Surrogate-model predictions (not calculations)

formula	symmetry	case	functional	remark	result
Y in Cu at 650 K	-	-	ML-r2SCAN	-	free energy of grain boundary segregation -1.43 eV
AuGa contact to O-terminated diamond (001)	-	-	ML-r2SCAN	-	specific interfacial energy -2.00 J m⁻²
Mg2Ti3Ru3O12	P1	-	ML-r2SCAN	without LO-TO splitting	highest phonon wavenumber at q = 0 (without LO–TO splitting) 712 cm⁻¹
intermetallic Sr8HgBi5	I-4	(100)-oriented surface	ML-r2SCAN	-	surface energy γ 0.51 J m⁻²
intermetallic Ta6Mn5Ir	Immm	-	ML-r2SCAN	-	modulus of rigidity 124 GPa
hafnium oxide with a crystalline Nb3TiN4 overlayer	-	-	ML-r2SCAN	a learned potential made the glass; this method failed a lab check	effective gate work function φm,eff 3.70 eV
intermetallic Ti2CrNi	Fm-3m	-	ML-r2SCAN	without LO-TO splitting	highest phonon wavenumber at q = 0 (without LO–TO splitting) 303 cm⁻¹
a-SiBON (32.8 at.% Si, 6.7 at.% B, 30.3 at.% O and 30.3 at.% N)	-	-	ML-r²SCAN+rVV10	a learned potential made the glass	Young modulus 145 GPa
PdCu contact to diamond (110)	-	-	ML-r²SCAN with HSE06 band edges	this method failed a lab check	electron injection barrier 4.00 eV
Ag	R-3m	dilute Pd solute	ML-r²SCAN+rVV10	-	solution energy referenced to the solute's elemental chemical potential -0.12 eV
CaMg5TaVN6O2	Cm	-	ML-r2SCAN	-	enthalpy of formation -1.62 eV atom⁻¹
intermetallic YV2	Fd-3m	-	ML-r2SCAN	without LO-TO splitting	highest phonon wavenumber at q = 0 (without LO–TO splitting) 228 cm⁻¹
yttrium titanium sulfide (Y4TiS2)	Cmcm	-	ML-r²SCAN+rVV10	-	modulus of rigidity 40.3 GPa
intermetallic Zn23In3Ga2Ni	C2	-	ML-r2SCAN	-	compression modulus 81 GPa
TlScSiS4	P21	-	ML-r2SCAN	-	ion-clamped dielectric constant 5.83
Cmc21 Bi2SiO5(100) on Fd-3m C(111), fit 3	-	-	ML-r²SCAN+rVV10 with HSE06 band edges	-	VBO (Bi2SiO5 relative to C) -0.70 eV
Sb5PS4	I4/m	-	ML-r2SCAN	-	modulus of rigidity 20.3 GPa
amorphous In66Sn22Ga12 oxide	-	-	ML-r²SCAN+rVV10	a learned potential made the glass	Young modulus 113 GPa
rhodium hafnium nitride (RhHf4N5)	P1	-	ML-r²SCAN, quasi-harmonic to first order	-	average linear CTE at 300 K (r2SCAN) 6.2 ×10⁻⁶ K⁻¹
MgGa8Pt6Au	P-31m	-	ML-r2SCAN	-	predicted band gap 0.00 eV
barium stannate (100) on silicon (110)	-	-	ML-r²SCAN+rVV10 with HSE06 band edges	-	VBO (BaSnO3 relative to Si) -2.52 eV
C12H28Cs2CaP12O22	P-1	-	ML-r²SCAN+rVV10	-	hole effective mass mp* 18.7 m_e
intermetallic Hf3Pd12Au	P4/mmm	-	ML-r2SCAN	-	predicted band gap 0.00 eV
amorphous silicon magnesium titanium oxide (Mg/(Si+Mg+Ti) = 0.37, Ti/(Si+Mg+Ti) = 0.07)	-	-	ML-r2SCAN	a learned potential made the glass	form. energy -2.94 eV atom⁻¹
Fe-B-Co-Mo metallic glass (18 at.% B, 12 at.% Co and 7 at.% Mo, balance Fe)	-	-	ML-r2SCAN	a learned potential made the glass	density (d) 7.77 g/cc
CuPd(110) on C(111) (diamond structure)	-	-	ML-r²SCAN+rVV10 with HSE06 band edges	-	electron injection barrier 3.86 eV
MnTi4(PO4)6	R-3	-	ML-HSE06	-	predicted band gap 4.28 eV
Hf6ZrFe4Si8	I4/mmm	neutral Si vacancy, Si-rich	ML-r2SCAN	-	formation energy E_f 2.62 eV
gadolinium zirconium oxide (GdZrO4)	C2/c	(010)-oriented surface	ML-r2SCAN	-	ionisation energy 6.88 eV
In0.125Ga0.875P0.9375Sb0.0625/In0.5625Al0.4375As on In0.25Ga0.75As(001)	-	-	ML-HSE06 + spin-orbit coupling	this method failed a lab check	VBO (In0.125Ga0.875P0.9375Sb0.0625 relative to In0.5625Al0.4375As) 0.05 eV
intermetallic MgRh2Sn2	R-3m	-	ML-r2SCAN	-	compression modulus 125 GPa
Ni3Sb on diamond(001)	-	-	ML-r²SCAN with HSE06 band edges	this method failed a lab check	electron injection barrier 4.41 eV